All values below are estimates from a machine-learned model of what the named method would give, not calculations or measurements. Some random noise has been added.

We consider Ag(111) on Ca-ended orthorhombic perovskite-type CaSnO3(010) with a sheet density of 9.6e14 B atoms per cm² where the two meet (remark: not checked against measurements), for which the ML-estimated r2SCAN relaxed work of separation (impurity left on the energetically preferred surface) is 1.0 J/m².
The value we adopt for the ML-estimated r2SCAN film-substrate work of separation (including relaxation, with the impurity remaining on the surface where it is more stable) of the Cr(110)-on-NbB(111) (CrB structure) interface carrying Mn at an areal density of 4.9 nm^-2 (remark: not checked against measurements) is 4.89 J/m2.
Question: For one Mn atom in an interstitial position adjacent to the Li_Si substitutional defect in silicon, what is the association energy (energy released on pairing, with all species neutral) in ML-estimated HSE06? Answer: 2.6 eV.
Our ML-estimated HSE06 estimate of the pair binding strength (energy by which the neutral pair lies below its separate neutral constituents) for the 1NN complex of Cl occupying one Ge site with interstitial Hf in germanium is 2.4 eV.
Property: pairwise binding energy; system: one O atom in an interstitial position in the first coordination shell of the Ru interstitial in ZnTe (F-43m) (remark: all defects neutral); ML-estimated HSE06 value: about 1.6 eV.
Here the neutral-pair binding energy for a defect pair in Si (Fd-3m) with the Ga_Si substitutional defect next to Nb at an interstitial site is given by ML-estimated HSE06 as 1.7 eV.
This section concerns a layer of K(110) on a substrate of TaN-ended tungsten carbide-type TaN(10-11) with F at a dose of 1.3e15 cm^-2 sandwiched between them (remark: this method has passed no lab check, and failed one on pairs that react), whose impurity-modified work of separation in ML-estimated r2SCAN+rVV10 is about 0.37 J/m².
ML-estimated HSE06 trap binding energy (last interstitial only, all species neutral, positive if trapped) for a single N interstitial added to the vacancy-dopant cluster As3V in Ge: about 1.2 eV.
In this work, the work of separation (relaxed separated slabs minus the joined interface, per unit area, with the impurity on its preferred side) for TiAl(101) deposited over C at an areal density of 10.6 nm^-2 on BeAl2O4(101) (olivine structure) (remark: this method failed a lab check: a work of adhesion's change between two substrates) at the ML-estimated r2SCAN+rVV10 level is about 1.6 J/m².
For a dopant-vacancy complex of composition BiV in germanium with the Zn_i defect attached, ML-estimated HSE06 gives the attachment energy (one extra neutral interstitial joining a neutral cluster, positive if bound) as about 4.32 eV.
Note on an extra O atom between lattice sites in the first coordination shell of the Si-on-Ge substitution in Ge: association energy (energy released on pairing, with all species neutral) with ML-estimated HSE06 is 0.96 eV.
Turning to the first-neighbour pair formed by an empty Zn lattice site and Co at a site normally held by Zn in ZnO (P63mc), the ML-estimated HSE06 pair binding energy (energy of the isolated neutral defects minus that of the neutral pair) amounts to 2.8 eV.
Based on ML-estimated r2SCAN, the bulk-to-interface transfer energy (dopant energy at the best interface site minus that in the semiconductor) for a single Zr interstitial at an interface site in the Cd/Si(001) stack (remark: an idealized interface) is estimated at about -2.0 eV.
The work of adhesion (energy per area to part the interface into relaxed surfaces, leaving the impurity where the energy is lower) that ML-estimated r2SCAN+rVV10 assigns to an interface holding 4.1 O atoms per square nanometre between Sn(100) and fluorite-type CoSi2(111) (remark: this method has passed no lab check, and failed one on pairs that react) is 1.7 J/m2.
Property: binding energy (drop in energy from two distant neutral defects to one neutral pair); system: a defect pair in Si with Hf on the Si sublattice next to the B_Si substitutional defect; ML-estimated HSE06 value: 0.9 eV.
For the K(110)-on-TaN-ended TaN(10-11) (tungsten carbide structure) interface carrying 10.5 S atoms per square nanometre (remark: not checked against measurements), we find the ML-estimated r2SCAN film-substrate work of separation (including relaxation, with the impurity remaining on the surface where it is more stable) to be about 0.9 J/m².
[ML-estimated r2SCAN] The energy of segregation (dopant at the optimal interface site minus dopant in the semiconductor) for an interstitial Fe atom at the plane of contact between Tl and Si(001) (remark: an idealized interface) is -0.4 eV.
ML-estimated HSE06 stepwise interstitial binding energy for one Mn atom in an interstitial position bound to the dopant-decorated vacancy Ge3V in silicon (remark: all defects neutral): 2.9 eV.
